Estimated by a model fitted to DFT

Compound & Symmetry & Case & Theory & Remark & Result \\
\hline
beta-Ga2O3 & C2/m, monoclinic & Zn_Ga-Mo_Ga complex & estimated HSE06 & - & complex binding energy ((Mo_Ga-Zn_Ga)•• from Mo_Ga••• + Zn_Ga′, positive if bound) 1.31 eV \\
α-quartz SiO2 & - & Na_i-Te_O complex & ML-HSE06 & shallow levels aren't counted & transition level ε(+/-) measured from the VBM 6.06 eV \\
InGaZnO4 & P2/m & Ta on Ga's site next to W on In's site, an ordered alloy & ML-HSE06 & - & complex binding energy ((Ta_Ga-W_In)•••• from Ta_Ga•• + W_In••, positive if bound) -0.92 eV \\
C & Fd-3m, cubic & Pt_C-Be_C complex & surrogate HSE06 & shallow levels aren't counted & transition level ε(-/2-) measured from the VBM 4.69 eV \\
bixbyite In2O3 & Ia-3 & Mo on In's site next to P on O's site & ML-estimated HSE06 & shallow levels aren't counted & transition level ε(8+/7+) measured from the VBM 0.66 eV \\
HfO2 & Pca21 & Mg on Hf's site next to S on O's site & estimated HSE06 & - & complex binding energy ((Mg_Hf-S_O)•• from Mg_Hf′′ + S_O••••, positive if bound) 3.27 eV \\
tetragonal SnO & - & migration of the Pd interstitial, doubly positive & ML-estimated r2SCAN & - & migration barrier 0.96 eV \\
zinc-blende CdTe & - & migration of the Sb interstitial, singly positive & ML-HSE06 & - & migration barrier 0.64 eV \\